Estimates for ideal, clean interfaces

Rh (100) [Fm-3m]/PbTiO3 (100) [P4mm] interface; surrogate r2SCAN+rVV10 (remark: this method failed a lab check: work of separation); work of separation 1.82 J/m²